Estimates, from a fitted model

Columns: ML-estimated Debye temperature [K]; ML-estimated volume per atom [Å³]; ML-estimated hardness [GPa]
HfCoTiNbW | 290, 16.5, 7.2
MgIn2Te4 | 170, 34, 1.6
HfBCo₂ (No. 225) | 440, 11.6, 14
Cr₁₉Fe₁₉Co₁₉B₃₄Pd₉ | 540, 9.6, 10
LaP12Ni4 | 540, 15.0, 11
MnBe3Te4 | 260, 24, 2.8
YbPd2As2 | 230, 17.8, 3.1
HfPt2Al | 230, 16.4, 5.8
KAs2Ir2 | 210, 21, 4.9
calcium nickel nitride CaNiN₂ | 480, 12.6, 7.3
Ag6P5Sr2 (I4/mmm) | 230, 19.9, 3.1
gallium ruthenium platinum silicide GaRuPtSi | 320, 13.7, 6.8
RuAu | 280, 15.2, 1.9
SrNi2Se3 | 220, 21, 2.1
TaGeS₂ | 270, 18.7, 3.4
CuGe₃La | 300, 19.6, 3.6